Estimates, from a fitted model

# ML-estimated band-gap energy [eV]; ML-estimated ΔH_f [eV/at.]; ML-estimated melting point [K]
SrTm2Sc2Se7 = 1.50 -2.0 1700
Dy$_{5.64}$Y$_{0.36}$MgSi$_{2}$Se$_{14}$ = 1.99 -1.6 1500
NbZr$_{2}$I$_{3}$O$_{5}$ = 1.88 -2.5 1400
K$_{2}$ReBr$_{0.48}$Cl$_{5.52}$ = 2.05 -1.5 770
InBa$_{3}$O$_{4}$Cl = 3.84 -2.7 1800
C$_{2.8}$O$_{4.2}$H$_{5}$ [P2$_{1}$/c] = 6.59 -0.68 240
Rb0.03K0.97NaSi2O5 [P21/c] = 6.51 -2.9 1200
Be$_{7}$La$_{2}$NaAs$_{7}$ = 0.65 -0.66 1700
Bi$_{3}$Zn$_{3}$Cs$_{2}$Te$_{6}$Br$_{5}$ = 1.45 -0.78 830
CdH$_{2}$ = 3.41 0.17 450
MoCoSc$_{2}$O$_{6}$ = 1.40 -2.8 1900
Ge0.12Sn0.88Se = 0.85 -0.42 920
cesium tetrabromogallate (CsGaBr$_{4}$) = 4.68 -1.5 620
Sn$_{6}$H$_{2}$S$_{13}$ = 2.10 -0.40 820
LiIn$_{3}$Cl$_{2}$Se$_{4}$ = 2.27 -1.0 980
HoAgSe$_{2}$ = 1.80 -1.4 1400
Be$_{4}$Br$_{6}$O$_{19}$ = 5.41 -0.62 580
Cs6Pt3I20Br2 = 1.14 -0.8 710
TeI$_{3.4}$F$_{0.6}$ = 1.39 -0.33 490
NdLaS$_{3}$ = 2.21 -2.4 1900
LiSiO6 = 5.23 -1.4 660
Sr$_{1.67}$Eu$_{0.33}$GeSe$_{4}$ = 2.03 -1.5 1300
In$_{3}$As$_{2.2}$N$_{0.8}$ = 0.32 -0.16 1100
BiCsCl$_{4}$ = 3.46 -1.5 720
Ge$_{2}$Sb$_{1.9}$Bi$_{0.1}$Te$_{5}$ = 0.49 -0.18 770
CdSn0.67Si0.33P2 = 1.64 -0.22 1100
CsGe$_{5}$B$_{0.97}$Bi$_{0.03}$O$_{12}$ = 4.79 -2.1 1400
CsGa$_{0.1}$Ho$_{0.9}$ZnTe$_{3}$ = 1.69 -1.2 1400
BaLaRb$_{0.1}$K$_{0.9}$S$_{3}$ = 3.52 -2.2 1700
Si1.98Hf0.02N2O = 6.23 -1.9 2200
Hf$_{9}$Gd$_{2}$I$_{3}$N$_{13}$ = 2.09 -1.7 2400
Sn$_{0.7}$Fe$_{0.3}$Te = 0.30 -0.25 910